| Crystal | Space group | Case | Method | E_form [eV] |
|---|---|---|---|---|
| YPt2ZnGa2 | P-3m1 | neutral Pt vacancy, Pt-rich | ML-r²SCAN | 2.02 |